ML-r2SCAN gives Ba3Mg2Al7 (R-3m) a width of the hyperbolic region of 0.000 eV. ML-r2SCAN gives CoAg2Sb2Pd (P4/nmm) a width of the hyperbolic region of 0.000 eV. ML-r2SCAN gives YMgZn2Ga4 (Amm2) a width of the hyperbolic region of 0.000 eV. ML-r2SCAN gives Sn2Co2Ga (P4/mbm) a width of the hyperbolic region of 0.000 eV. ML-r²SCAN+rVV10 predicts that Mg3Sn7Ru2Se15 (P3) has a width of the hyperbolic region of 0.000 eV. ML-r2SCAN gives PdH2Ga2 (C2/m) a width of the hyperbolic region of 0.190 eV. ML-r2SCAN gives Rh3S8 (R-3) a width of the hyperbolic region of 0.004 eV. ML-r2SCAN predicts that Mn6Ga3Cu4Pt3 (P3) has a width of the hyperbolic region of 0.000 eV. ML-r2SCAN gives MgTcB4 (Cmmm) a width of the hyperbolic region of 0.007 eV. ML-r2SCAN predicts that La2Br2Ge3 (Cmcm) has a width of the hyperbolic region of 0.108 eV. ML-r2SCAN gives HfCu4W (C2/m) a width of the hyperbolic region of 0.000 eV. ML-r2SCAN gives CsY2Cu2Sb3 (P-3m1) a width of the hyperbolic region of 0.000 eV.